None of the values below was calculated or measured; each is a machine-learned estimate of what the named method would yield. Some random noise has been added.

According to ML-estimated HSE06, the binding energy (positive if they attract) (between neutral defects) for the Nb_{i}-Pt_{i} associate in rhombohedral perovskite lanthanum aluminum oxide equals 0.9 eV.
According to ML-estimated r2SCAN, the segregation energy per dopant atom for Mn at an interstitial site at the interface of Si(110) with an overlayer of Ni3Ge (remark: an idealized interface) equals -2.31 eV.
Based on ML-estimated r2SCAN+rVV10, the relaxed adhesion energy (work per area to split the interface, minimized over which surface keeps the impurity) for NaF(001) covered first with 2.9e14 O atoms per square centimetre and then with Au(111) (remark: this method failed a lab check: a work of adhesion's change between two substrates) is estimated at 0.1 J m-2.
For the pairing energy (positive = bound) for neutral pair from neutral constituents for a vacancy of Si next to W on Si's site in zinc-blende SiGe (F-43m, an ordered alloy), the ML-estimated HSE06 value is about 2.23 eV.
At the ML-estimated HSE06 level, the binding energy (positive if they attract) (between neutral defects) for the F_O–F_O complex in ZnO is 0.2 eV.
The ML-estimated r2SCAN prediction for the bulk-to-interface transfer energy (dopant energy at the best interface site minus that in the semiconductor) of a single Al interstitial at the plane of contact between Nb3Ge and Si(100) (remark: an idealized interface) is -2.32 eV.
For the F_i defect bound to the dopant-decorated vacancy Bi4V in silicon, the ML-estimated HSE06 interstitial detachment energy (cost of moving the added interstitial far from the cluster, all species neutral) is 0.1 eV.
As for one As atom in place of a host Ge atom placed at the Ca5Ge3 (relaxed from COD 1525750)-on-Ge(100) interface (remark: an idealized interface), the interfacial segregation energy with ML-estimated r2SCAN comes out at about -1.4 eV.
In the ML-estimated r2SCAN description of the Se_Si substitutional defect sitting between the SrGe (relaxed from COD 2311053) film and the Si(110) surface (remark: an idealized interface), the segregation energy per dopant atom is -3.1 eV.
